Learned estimates of DFT results for possibly hypothetical materials (not simulated directly)

1. KMg$_2$Se$_4$Y [P$\bar{3}$m1, #164], Mg vacancy defect (VMg), at the allowed chemical potentials that minimize its formation energy: ML-r2SCAN with HSE06 band edges (remark: further charges may be stable) defect formation energy at mid-gap 0.8 eV
2. Sr3Y2O [Cmcm]: ML-r2SCAN+rVV10 estimated energy gap 0.0 eV
3. Ca$_3$OSn [Pm$\bar{3}$m, #221], Cr atom occupying a Ca lattice site (CrCa): ML-r2SCAN with HSE06 band edges (remark: further charges may be stable) (+/0) thermodynamic transition level above the valence band edge 0.0 eV
4. Al$_4$S$_3$ (010) (Pnnm) with a Zr$_3$Te (110) overlayer: ML-r2SCAN+rVV10 with HSE06 band edges (remark: this method failed a lab check) φ$_{Bn}$ 0.5 eV